Task: estimate the ML-r²SCAN result for Y₃Mg₃Ag₂Al [#189].
Answer: reflectance at 650 nm 64 %

Q: What does ML-r²SCAN give for Ti4SnO8 [R-3m]?
A: The elastic stiffness constant C13 is 36 GPa.

Task: estimate the ML-r2SCAN+U result for KP₆O₁₁ [#4].
Answer: V/N 16 Å³/atom

Task: estimate the ML-r2SCAN+rVV10 result for a γ-Sr₂GeSe₄(100)/hexagonal Ru(0001) junction.
Answer: shortest interfacial contact distance 2.5 Å

Task: estimate the ML-r²SCAN result for La₂TaAu₄Ga₃ [#115].
Answer: E_form (SOC) -0.6 eV atom⁻¹

Task: estimate the ML-r²SCAN result for V₃Mn₂Ni [#123].
Answer: average acoustic velocity 3.7 km s⁻¹

Task: estimate the ML-r²SCAN result for SrTcF6 [R-3m].
Answer: valence-band hole effective mass within the ab plane 10 m_e

Q: What does ML-r²SCAN give for Ce4PdAl12 [Im-3m]?
A: The elastic stiffness constant C11 is 164 GPa.